Machine-learning estimates for possibly hypothetical materials (not simulated directly):

[ML-HSE06+SOC] Ga0.5625Al0.4375As/silicon heterostructure, pseudomorphic on Ge(110) (remark: this method failed a lab check): VBO (Al0.4375Ga0.5625As − Si) = -0.17 eV
[an ML model of a dielectric-dependent hybrid+SOC] β-AlGa0.75Sc0.25O3/β-AlGa0.5In0.5O3 heterostructure, pseudomorphic on β-Ga2O3(−201) (remark: this method failed a lab check): VBO (β-AlSc0.25Ga0.75O3 − β-AlIn0.5Ga0.5O3) = -0.46 eV
[ML-r2SCAN+rVV10] interface between Cu3Au(111) and tungsten trioxide (001) (remark: this method failed a lab check): reversible work per unit area to separate the interface into two free surfaces = 0.73 J/m²
[ML-DFT-r2SCAN] barium zinc fluoride in Cmc2_1, (1 1 0) facet: surface energy γ = 0.57 J/m²
[ML-DFT-r2SCAN] Bi1 Fe6 Pb1 Si1 Sn1 Ta6 in I4/mmm: enthalpy of formation = -0.06 eV atom⁻¹
[ML-HSE06, on the structure from r2SCAN] Ga2 Ge1 O6 Si1 in Cc: optical dielectric constant = 3.05
[ML-DFT-r2SCAN] trivanadium silicide/4H-SiC(0001) Schottky junction: interfacial energy per unit area (γ_int) = 2.05 J/m²
[ML-DFT-r2SCAN] ScAg4In in F-43m: plasma energy = 1.54 eV
[an ML model of the study of adsorption in HSE06+D4 (starting from r2SCAN's structures)] CaRh3As2 in C2/m, (001) surface: O adsorption energy (HSE06+D4) = -0.22 eV
[ML-DFT-r2SCAN] In in Fd-3m, dilute Al solute: solution enthalpy referenced to the pure solute element = 0.49 eV
[ML-DFT-r2SCAN] Al2 Si1 Te1 in I-42d, neutral Al vacancy (V_Al), Al-rich: ΔE_f = 2.58 eV
[ML-r2SCAN+rVV10] tetragonal Sm2O2Te(103)/cubic Sr3SnO(110) stack (remark: this method failed a lab check): work per unit area to separate the interface into two free surfaces = 0.80 J/m²
[ML-r2SCAN+rVV10] Ca1 Cu1 N5 Si3 in Cc: bulk modulus B_0 = 178 GPa
[an ML model of a dielectric-dependent hybrid+SOC] β-YLuO3/β-Al1.25In0.25Ga0.5O3 on β-Al0.25In0.5Ga1.25O3(010) (remark: this method failed a lab check): VBO (β-YLuO3 − β-Al1.25In0.25Ga0.5O3) = 0.62 eV
[ML-r2SCAN+rVV10] silver(100)–single-layer lead iodide interface: unrelaxed work of adhesion = 0.40 J/m²
[ML-r2SCAN+rVV10] F1 H1 Mg10 O11 Zn1 in R3m: effective mass (holes) = 3.5 m_0
[an ML model of the study of a defect (r2SCAN+rVV10, against HSE06's band edges)] Ga1 In3 Sb4 in P-43m, interstitial H atom (H_i) (remark: further charges may be stable): ΔH_f of the defect at E_F = E_VBM + E_g/2 in its most favorable growth limit = 1.73 eV
[ML-r2SCAN+rVV10 with HSE06 band edges] cubic iridium(110)/CaZn2Sb2(0001) [P-3m1] interface (remark: this method failed a lab check): Schottky barrier Φ_n = 0.28 eV
[ML-r2SCAN with HSE06 band edges] CoZn13/F-terminated diamond(111) Schottky junction (remark: this method failed a lab check): Schottky barrier Φ_n = 0.71 eV
[ML-r2SCAN+rVV10] amorphous tantalum titanium hafnium oxide (Ti/(Ta+Ti+Hf) = 0.34, Hf/(Ta+Ti+Hf) = 0.04) (remark: a learned potential made the glass): energy of formation = -3.13 eV atom⁻¹
[ML-r2SCAN+rVV10] La3Mn2S6Cl in P21, (100) surface: ionization potential (IP) = 5.26 eV
[ML-r2SCAN with HSE06 band edges] BeAs2 in I4122, S on As's site (remark: further charges may be stable): ε(0/+1) − E_v = 0.98 eV
[ML-r2SCAN+rVV10] amorphous tantalum titanium magnesium oxide (Ti/(Ta+Ti+Mg) = 0.19, Mg/(Ta+Ti+Mg) = 0.16) (remark: a learned potential made the glass): energy of formation = -3.09 eV atom⁻¹
[ML-DFT-HSE06] Ca2PdO4 in Pbam, Be on Ca's site (remark: further charges may be stable): ε(-1/0) − E_v = 2.16 eV